Compound & Symmetry & System & Method & E$_{sol}$ relative to the pure solute element [eV] \\
\hline
metallic silver & #194 & single tin impurity atom & ML-DFT (r2SCAN) & 0.04 \\
fcc cobalt metal & - & single phosphorus impurity atom & ML-DFT (r2SCAN) & -0.62 \\
Nb & Im-3m & dilute La solute & ML-DFT (r2SCAN) & 2.02 \\
germanium & #166 & single zinc impurity atom & ML-r2SCAN+rVV10 & 0.73 \\
fcc elemental rhodium & - & single calcium impurity atom & ML-DFT (r2SCAN) & 0.47 \\
elemental antimony & #166 & single cobalt impurity atom & ML-r2SCAN+rVV10 & 1.56 \\
carbon & #194 & single hafnium impurity atom & ML-r2SCAN+rVV10 & 5.04 \\
indium metal & #166 & single cobalt impurity atom & ML-r2SCAN+rVV10 & 1.66 \\
bcc elemental barium & - & single tin impurity atom & ML-DFT (r2SCAN) & -1.23 \\
Ti & Fm-3m & dilute Ga solute & ML-DFT (r2SCAN) & -1.26 \\
rhenium & #194 & single sulfur impurity atom & ML-DFT (r2SCAN) & 1.93 \\
fcc aluminium & - & single phosphorus impurity atom & ML-DFT (r2SCAN) & 0.69 \\
zirconium & #191 & single cobalt impurity atom & ML-DFT (r2SCAN) & 0.89 \\
elemental tin & #227 & single aluminum impurity atom & ML-DFT (r2SCAN) & 0.39 \\
gold & #225 & single bismuth impurity atom & ML-DFT (r2SCAN) & 0.75 \\
bcc molybdenum & - & single tin impurity atom & ML-DFT (r2SCAN) & 0.58 \\
γ-nickel & - & single rhodium impurity atom & ML-DFT (r2SCAN) & 0.18 \\
face-centered cubic palladium & - & single antimony impurity atom & ML-DFT (r2SCAN) & -1.73 \\
elemental ruthenium & #194 & single yttrium impurity atom & ML-DFT (r2SCAN) & 1.63 \\
body-centered cubic elemental tantalum & - & single tungsten impurity atom & ML-DFT (r2SCAN) & -0.17 \\
hafnium metal & #194 & single zirconium impurity atom & ML-DFT (r2SCAN) & 0.12 \\